Surrogate-model predictions

estimated r²SCAN+rVV10 gives TiN(100) (Fm-3m) on ScSb(100) (Fm-3m) a separation work of 1.09 J m-2.
estimated r²SCAN+rVV10 gives P63/mmc Mo2GaC(0001) on Pm-3m HoTl(111) a separation work of 3.34 J m-2.
estimated r²SCAN+rVV10 predicts that PdTe2(0001) (P-3m1) on ScAl3(100) (Pm-3m) has a separation work of 1.54 J m-2.
estimated r²SCAN+rVV10 gives MoC(10-10) (P-6m2) on Sc2C(0001) (P-3m1) a separation work of 4.91 J m-2.